Formula	Functional	Unrelaxed work of separation [J/m²]
monolayer ZrSe2 on Sb(01-12)	ML-r²SCAN+rVV10	0.4
monolayer PdSe2 on Cu3Au(111)	ML-r²SCAN+rVV10	1.5
ML WSe2 in contact with VSe2	ML-r²SCAN+rVV10	0.3
ML GaS in contact with TiSe2	ML-r²SCAN+rVV10	0.2
monolayer GaS on NiSi2(110)	ML-r²SCAN+rVV10	0.3
ML ZrSe2 in contact with VN(100)	ML-r²SCAN+rVV10	0.7
monolayer WSSe (Se side down) on NbSe2	ML-r²SCAN+rVV10	0.3
ML WSi2N4 in contact with TiC(100)	ML-r²SCAN+rVV10	0.4
monolayer InSe on Mo(110)	ML-r²SCAN+rVV10	4.1
ML SnSe2 in contact with IrO2(110)	ML-r²SCAN+rVV10	0.7
ML GeS in contact with ZrSiTe	ML-r²SCAN+rVV10	0.3
ML SnSe2 in contact with Ru(0001)	ML-r²SCAN+rVV10	5.2
ML InSe in contact with Pt(111)	ML-r²SCAN+rVV10	0.9
ML Sb2Te3 in contact with NbC(100)	ML-r²SCAN+rVV10	0.7
ML ZrNCl in contact with Cd(0001)	ML-r²SCAN+rVV10	0.4
ML GaSe in contact with WSi2(110)	ML-r²SCAN+rVV10	0.6